Estimated by a model fitted to DFT

With ML-HSE, we obtain for K on Zn's site next to N on Se's site in zinc-blende ZnSe in F-43m (remark: shallow levels aren't counted) an E(0/-) - E_VBM of 0.56 eV.

Calculations on Mg on Hf's site next to interstitial Co in monoclinic HfO2 in P21/c with ML-estimated HSE yield a binding energy Eb for Mg_Hf′′ + Co_i^{×} -> (Mg_Hf–Co_i)′′ (positive = bound) of 0.64 eV.

With ML-HSE, we obtain for the titanium-tellurium pair (Ti_Ga–Te_O) in monoclinic Ga2O3 a binding energy Eb for Te_O^{×} + Ti_Ga^{×} -> (Te_O–Ti_Ga)^{×} (positive = bound) of 0.02 eV.

Calculations on the sulfur-gallium pair (S_O–Ga_O) in C-type Sc2O3 with ML-predicted HSE yield a binding energy Eb for Ga_O′ + S_O^{×} -> (Ga_O–S_O)′ (positive = bound) of 0.87 eV.

With estimated HSE, we obtain for the vacancy-niobium pair (V_In–Nb_Zn) in Ga1 In1 O4 Zn1 in P2/m (ordered arrangement of the alloy atoms) a binding energy Eb for Nb_Zn^{•••} + V_In′ -> (Nb_Zn–V_In)^{••} (positive = bound) of 1.56 eV.

With ML-estimated HSE, we obtain for the sulfur-carbon pair (S_O–C_Cu) in cuprite Cu2O a binding energy Eb for C_Cu′ + S_O^{×} -> (C_Cu–S_O)′ (positive = bound) of 0.96 eV.

Calculations on the tellurium-hafnium pair (Te_O–Hf_La) in hexagonal La2O3 in P-3m1 with ML-HSE yield a binding energy Eb for Hf_La′ + Te_O′′ -> (Hf_La–Te_O)′′′ (positive = bound) of 1.04 eV.

With ML-estimated r²SCAN, we obtain for interstitial niobium (Nb_i) diffusion in Te1 Zn1 in F-43m (zinc-blende, q=+3) a migration barrier of 1.44 eV.

Calculations on interstitial yttrium (Y_i) diffusion in In2 O3 in Ia-3 (bixbyite, q=+3) with estimated HSE yield a migration barrier of 1.63 eV.

Calculations on the carbon-tungsten pair (C_i–W_Al) in α-Al2O3 in R-3c with estimated HSE yield a binding energy Eb for neutral pair from neutral constituents (positive = bound) of 2.55 eV.

With ML-predicted r²SCAN, we obtain for Ti migration by the interstitial mechanism in Y2O3 in Ia-3 (bixbyite, charge 0) a migration barrier of 1.64 eV.

With ML-predicted HSE, we obtain for Zr on Cd's site next to Zr on Cd's site in zinc-blende CdTe in F-43m a binding energy Eb for Zr_Cd^{••} + Zr_Cd^{••} -> (Zr_Cd–Zr_Cd)^{••••} (positive = bound) of -1.04 eV.